Estimates, from a fitted model

ML-estimated Young modulus [GPa]
NaAl₂CoP₃O₁₂ = 152
AgSmO₂ = 81
TiC₀.₁₄N₀.₇₃₁₅S₀.₀₃₈₅ = 424
La0.04Eu0.96 = 19.7
Gd5Hg3TlAl3 = 81
Ni0.84Sn0.16 = 190
Ta0.2V0.8C = 472
YCoPd = 119